Machine-learning estimates, not calculations

Within ML-predicted HSE06, Ag on Zn's site next to Cu on Zn's site in wurtzite ZnO (P63mc) (remark: shallow levels aren't counted) is found to have a transition level below conduction band (+1/0) of 2.26 eV.
Within ML-estimated HSE06, the Be–S complex (Be_{i}–S_{P}) in zinc-blende GaP is found to have a binding energy (positive if they attract) (Fermi level at the conduction band's bottom) of 0.32 eV.
Pt on C's site next to interstitial H in C (Fd-3m) was studied in ML-HSE06 (remark: shallow levels aren't counted), where its transition level above valence band (0/-1) equals 2.92 eV.
Within ML-HSE06, the Ga–As complex (Ga_{Ge}–As_{O}) in alpha-quartz GeO2 (P3_121) (remark: shallow levels aren't counted) is found to have a transition level above valence band (-1/-2) of 4.6 eV.
Within estimated HSE06, the C–Ti complex (C_{i}–Ti_{Si}) in 4H-SiC (P6_3mc) (remark: shallow levels aren't counted) is found to have a transition level above valence band (-1/-2) of 2.74 eV.
The Mo–Al complex (Mo_{Ga}–Al_{Ga}) in β-Ga2O3 (C2/m) was studied in ML-HSE06, where its binding energy (positive if they attract) (Fermi level at the conduction band's bottom) equals -0.01 eV.
The N–P complex (N_{i}–P_{Zr}) in monoclinic ZrO2 (P2_1/c) was studied in ML-predicted HSE06, where its binding energy (positive if they attract) (Fermi level at the conduction band's bottom) equals 0.13 eV.
The Bi–Ag complex (Bi_{Si}–Ag_{Si}) in diamond cubic Si was studied in ML-HSE06 (remark: shallow levels aren't counted), where its transition level above valence band (0/-1) equals 0.74 eV.
The vacancy–C complex (V_{Mg}–C_{O}) in MgO (Fm-3m) was studied in ML-estimated HSE06 (remark: shallow levels aren't counted), where its transition level above valence band (-3/-4) equals 5.08 eV.
Within ML-predicted r²SCAN, diffusion of interstitial Fe in zinc-blende ZnSe (charge state +1) is found to have a migration barrier of 0.38 eV.
Within ML-HSE06, B on Ga's site next to Sr on Ga's site in wurtzite GaN (P63mc) (remark: shallow levels aren't counted) is found to have a transition level below conduction band (+1/0) of 2.9 eV.
Within estimated HSE06, the N–B complex (N_{O}–B_{Hf}) in monoclinic HfO2 (remark: shallow levels aren't counted) is found to have a transition level above valence band (+3/+2) of 1.52 eV.